Machine-learning estimates, not calculations

w-AlN, Ag substituting for Al next to a single B atom replacing Al; estimated HSE06; complex binding energy for total charge +2 0.22 eV
rutile GeO2 (space group P42/mnm), complex of Fe substituting for Ge and Nb substituting for Ge at nearest-neighbour separation; ML-estimated HSE06; energy lowering upon pairing, Fe_Ge(0) + Nb_Ge(+1) → Fe_Ge–Nb_Ge(+1) 0.31 eV